Learned estimates of DFT results for known or invented materials (not simulated directly).

Calculations on a neutral S-site vacancy (V_{S}) in hexagonal ZnLu2S4 (P6_3mc) (S-rich) with ML-r²SCAN+rVV10 yield a formation energy of 4.19 eV.

Calculations on a neutral Ga-site vacancy (V_{Ga}) in tetragonal BiGa4Mg5 (P4/mmm) (Ga-rich) with ML-r²SCAN yield a formation energy of 0.19 eV.